Note: every value here is a machine-learned estimate of the named method's result; none was calculated or measured. Some random noise has been added.

Within the ML-HSE06 approximation, the complex binding energy (sum of the two neutral formation energies minus that of the neutral pair) for the nearest-neighbour configuration of the Ag interstitial and substitutional Br on the As site in zinc-blende AlAs takes the value about 0.07 eV.
If you need the neutral-state binding energy for a defect pair in BN (P63/mmc) with an interstitial Na atom next to the Ba-on-B substitution, ML-HSE06 gives about 5.1 eV.
With exchange and correlation described by ML-HSE06, the binding energy for C substituting for Ge and the O vacancy in adjacent positions in the rutile GeO2 lattice (remark: all defects neutral) is about 1.0 eV.
The pairing energy (isolated neutral defects minus neutral pair, positive if bound) for zinc-blende ZnSe with La substituting for Zn sitting right next to the Pt_Zn substitutional defect, according to ML-HSE06, is 1.5 eV.
With the ML-HSE06 functional, the pair binding strength (energy by which the neutral pair lies below its separate neutral constituents) for a pair of adjacent defects in ZnSe comprising Sr substituting for Zn and Mo on the Zn sublattice works out to about 1.1 eV.
Within the ML-HSE06 approximation, the neutral-state binding energy for the N_i defect immediately neighbouring Sc at a site normally held by Y in Y2O3 takes the value about 0.5 eV.
ML-HSE06 association energy (energy released on pairing, with all species neutral) for one C atom in an interstitial position and one Au atom in an interstitial position side by side in BAs: 1.54 eV.
Result for the 1NN complex of one Zn atom in place of a host B atom with the Cl interstitial in bulk hexagonal BN, ML-HSE06 level, binding energy (cost of moving the two defects far apart, all species neutral): about 2.2 eV.
Applied to the Mo monovacancy directly beside Cr occupying one Mo site in monolayer MoS2, ML-HSE06 gives the neutral-pair binding energy (positive when the pair is more stable than its separate neutral parts) as 0.36 eV.
